formula; space group; case; theory; remark; result
CaZnGa2Ge; I-4m2; neutral point defect Va_Ga, at the Ga-rich extreme; ML-r2SCAN+rVV10; -; ΔE_f 0.27 eV
Cs2CaCd2Se4; C2/m; -; ML-r2SCAN+rVV10, with PBEsol+U's ε∞; -; static dielectric constant κ 11.0
Fe; Im-3m; dilute Si solute; ML-r2SCAN; -; solution energy relative to the elemental solute -1.07 eV
a-Sn0.69Si0.18Zn0.13O1.87; -; -; ML-r2SCAN+rVV10; a learned potential made the glass; elastic modulus 109 GPa